At the ML-r²SCAN level, orthorhombic Nb3Mn2Al3 (Immm, No. 71) shows a formation energy of -0.2 eV/atom. At the ML-r2SCAN+rVV10 level, orthorhombic InGa2Se3(110) surface (Pnnm, No. 58) shows an ionization energy of 5.4 eV. According to ML-r²SCAN, rhombohedral Mg2IrCu3 (R-3m, No. 166) has a plasma frequency of 4.7 eV. According to ML-r²SCAN, orthorhombic TlCu3S2 (Pbcn, No. 60) has a shear modulus of 13 GPa. According to ML-HSE06, the (11-20) surface of Ca6Ni4AuF23 (P31m) (from the bulk band edges) has an ionization energy of 8.3 eV. At the ML-DD-RSH-CAM with spin-orbit coupling level, B4Sb3As (P-43m) shows a predicted band gap of 0.9 eV. At the ML-r2SCAN with HSE06 band edges level, a BeCu contact on SiGe(110) (remark: this method failed a lab check) shows an electron barrier of 0.7 eV. According to ML-r2SCAN+rVV10, FeNi(101) on a SiC(100) (F-43m) substrate, lattice match 2 (remark: this method failed a lab check) has a work of separation of 4.5 J/m². At the ML-r2SCAN+rVV10 level, amorphous Si32.6Y8.1O23.1N36.2 (remark: a learned potential made the glass) shows a density of 3.4 g/cm³. At the ML-DD-RSH-CAM level, an aluminum-on-titanium substitution (AlTi) in triclinic Zr7TiO16 (P1, No. 1) (remark: further charges may be stable) shows a transition level above valence band (0/-1) of 1.8 eV. According to ML-r²SCAN, monoclinic scandium metaphosphate (C2/c, No. 15) has a formation energy of -2.7 eV/atom. According to ML-r2SCAN+rVV10, AuCl2 (Pbcn) (at 300 K) has an isotopically pure lattice thermal conductivity of 1.7 W/(m K). At the ML-r²SCAN level, tetragonal CsAsOF4 (I4_1md, No. 109) shows a mean electron effective mass of 0.8 m_e. At the ML-r2SCAN+rVV10 with HSE06 band edges level, hexagonal C(0001) deposited on Sr3Sn2O7(100) (remark: this method failed a lab check) shows an electron barrier of 3.0 eV. According to ML-r²SCAN, Ti3Ni on top of amorphous ZrO2 (remark: a learned potential made the glass; this method failed a lab check) has an effective work function of 3.8 eV. At the ML model of a dielectric-dependent hybrid+SOC level, K0.5Ag0.5TaO3/Sr0.5Ca0.5Hf0.25Sn0.75O3 on BaSn0.5Ge0.5O3(001) (remark: this method failed a lab check) shows an electron barrier from the first layer into the second of 1.1 eV. At the ML-r2SCAN+rVV10 level, tetragonal Ag2CdSiS4(102) surface (I-42m, No. 121) (from the bulk band edges) shows an ionization energy of 5.9 eV. At the ML-HSE06 level, CoNbO4 (I41md) shows a predicted band gap of 3.0 eV. At the ML-r²SCAN level, orthorhombic Sc2MoN4 (Pmma, No. 51) shows a predicted band gap of 0.5 eV. At the ML-r2SCAN+rVV10 with HSE06 band edges level, a chromium-on-antimony substitution (CrSb) in rhombohedral Sb2TeO2 (R3m, No. 160) (remark: further charges may be stable) shows a transition level above valence band (0/-1) of 0.4 eV. According to ML-r²SCAN, W3Rh on amorphous Al2O3 (remark: a learned potential made the glass) has a unrelaxed work of separation of 2.2 J/m². According to ML-r2SCAN+U and HSE06, monoclinic Gd2W4O15 (P2_1/c, No. 14) has an electronic permittivity of 3.1. At the ML-r2SCAN+rVV10 level, orthorhombic SrMgI4(011) surface (Pnma, No. 62) shows an ionization energy of 6.7 eV. At the ML-r2SCAN+rVV10 level, amorphous Zr38.1O33.4N28.5 (remark: a learned potential made the glass) shows a density of 5.6 g/cm³. At the ML model of the study of adsorption in HSE06 (starting from r2SCAN's structures) level, tetragonal SrHfTi2O7(112) surface (I-4m2, No. 119) shows an adsorption energy of H by HSE06 of 0.0 eV. According to ML-r²SCAN, tetragonal CaYRhAg (P4mm, No. 99) has a bulk modulus of 65 GPa. According to ML-r2SCAN+D3, amorphous germanium-silicon-selenium (13 at.% Ge, 18 at.% Si and 69 at.% Se) (remark: a learned potential made the glass) has a formation energy of -0.3 eV/atom. At the ML-r2SCAN+rVV10 level, Rh(111) on a Zr-terminated orthorhombic perovskite-structured CaZrO3(010) substrate (remark: this method failed a lab check) shows a work of separation of 1.7 J/m². At the ML-r2SCAN+U+rVV10 level, monoclinic Cu2Ga4O7 (C2/m, No. 12) shows a formation energy of -1.8 eV/atom. At the ML-r2SCAN with HSE06 band edges level, an iron-on-zinc substitution (FeZn) in schafarzikite-type zinc antimonite (remark: further charges may be stable) shows a transition level above valence band (0/-1) of 3.7 eV. At the ML-r2SCAN with hybrid band edges level, 1L WS2 with an amorphous Ga0.5Hf0.5O0.39N0.91 overlayer (remark: a learned potential made the glass; this method failed a lab check) shows an electron barrier of 0.8 eV. At the ML-r²SCAN level, triclinic Ag2Zn2O5 (P1, No. 1) shows a shear modulus of 27 GPa.